NiSb(0001) deposited on Ba2TiSi2O8(100) by ML-r²SCAN+rVV10 (remark: this method failed a lab check) => work of separation 1.08 J/m²
ZnPtF6(01-12) deposited on InSb(110) by ML-r²SCAN+rVV10 (remark: this method failed a lab check) => work of separation 0.66 J/m²
NdTe(100) deposited on ZnO(0001)B, coincidence cell 2 by ML-r²SCAN+rVV10 (remark: this method failed a lab check) => work of separation 1.92 J/m²
SrPd2(100) deposited on NaInSe2(01-12) by ML-r²SCAN+rVV10 (remark: this method failed a lab check) => work of separation 1.47 J/m²
Th2N2Te(101) deposited on TlF3(101) by ML-r²SCAN+rVV10 (remark: this method failed a lab check) => work of separation 2.13 J/m²
Cmcm NiB(010) on Cmcm ScSi(010) by ML-r²SCAN+rVV10 (remark: this method failed a lab check) => work of separation 2.56 J/m²
MgBe2N2(10-11) deposited on TaNi3(010) by ML-r²SCAN+rVV10 (remark: this method failed a lab check) => work of separation 2.37 J/m²
VNi3(001) deposited on cubic GaN(110) by ML-r²SCAN+rVV10 (remark: this method failed a lab check) => work of separation 3.39 J/m²
Cu3VSe4(100) deposited on CaMg2N2(10-11), coincidence cell 3 by ML-r²SCAN+rVV10 (remark: this method failed a lab check) => work of separation 0.95 J/m²
Ni3Sn4(100) deposited on TiCoSb(110) by ML-r²SCAN+rVV10 (remark: this method failed a lab check) => work of separation 2.64 J/m²
F-43m CdSe(110) on Fm-3m Li2S(111) by ML-r²SCAN+rVV10 (remark: this method failed a lab check) => work of separation 0.31 J/m²
K3Sb(0001) deposited on Ta3N5(001), coincidence cell 3 by ML-r²SCAN+rVV10 (remark: this method failed a lab check) => work of separation 1.06 J/m²